# Output of a DFT surrogate (not first-principles results)

Q: What does ML-r²SCAN give for PtSn on AlGaN2(0001)?
A: The energy per unit interface area is 1.70 J m-2.

Q: What does ML-r²SCAN give for a VPd2 contact on aluminum arsenide (001)?
A: The energy per unit interface area is 0.35 J m-2.

Q: What does ML-r²SCAN give for a Pt5Ga3 contact on aluminum arsenide (110)?
A: The energy per unit interface area is 0.33 J m-2.

Task: estimate the ML-r²SCAN result for a rhodium silicide contact on Cd2SeTe(110).
Answer: energy per unit interface area 1.28 J m-2

Task: estimate the ML-r²SCAN result for a TaCr2 contact on aluminum nitride (000-1).
Answer: energy per unit interface area 2.97 J m-2

Task: estimate the ML-r²SCAN result for a RhPb2 contact on SiGe(110).
Answer: energy per unit interface area 0.28 J m-2

Task: estimate the ML-r²SCAN result for a tin contact on aluminum antimonide (001).
Answer: energy per unit interface area 0.32 J m-2

Q: What does ML-r²SCAN give for a VNi2Ga contact on 3C-SiC(001)?
A: The energy per unit interface area is 1.44 J m-2.

Q: What does ML-r²SCAN give for an ytterbium contact on aluminum phosphide (110)?
A: The energy per unit interface area is -1.32 J m-2.

Task: estimate the ML-r²SCAN result for YB12 on Ge(110).
Answer: energy per unit interface area 1.47 J m-2

Q: What does ML-r²SCAN give for a titanium disilicide contact on gallium nitride (10-10)?
A: The energy per unit interface area is 1.19 J m-2.

Task: estimate the ML-r²SCAN result for a La3Se4 contact on InGaAs2(001).
Answer: energy per unit interface area 0.48 J m-2

Q: What does ML-r²SCAN give for a platinum monogermanide contact on InAlP2(001)?
A: The energy per unit interface area is 0.64 J m-2.

Task: estimate the ML-r²SCAN result for a PtSb contact on O-terminated diamond(001).
Answer: energy per unit interface area -0.82 J m-2

Task: estimate the ML-r²SCAN result for a Sc2Pt contact on zinc oxide (0001).
Answer: energy per unit interface area -5.53 J m-2

Task: estimate the ML-r²SCAN result for a beryllium contact on cadmium telluride (110).
Answer: energy per unit interface area 1.70 J m-2

Task: estimate the ML-r²SCAN result for a ditantalum boride contact on AlGaAs2(001).
Answer: energy per unit interface area 1.40 J m-2

Task: estimate the ML-r²SCAN result for a TaCr2 contact on gallium nitride (000-1).
Answer: energy per unit interface area 1.39 J m-2

Q: What does ML-r²SCAN give for VNi2 on AlSb(001)?
A: The energy per unit interface area is 0.68 J m-2.

Q: What does ML-r²SCAN give for a NbIr3 contact on zinc telluride (110)?
A: The energy per unit interface area is 1.53 J m-2.

Task: estimate the ML-r²SCAN result for a WIr contact on β-Ga2O3(100).
Answer: energy per unit interface area 2.39 J m-2

Q: What does ML-r²SCAN give for a palladium silicide contact on H-terminated diamond(001)?
A: The energy per unit interface area is 1.57 J m-2.

Task: estimate the ML-r²SCAN result for a PdCu3 contact on AlGaAs2(001).
Answer: energy per unit interface area 0.72 J m-2

Q: What does ML-r²SCAN give for a zinc contact on 3C-SiC(001)?
A: The energy per unit interface area is 1.74 J m-2.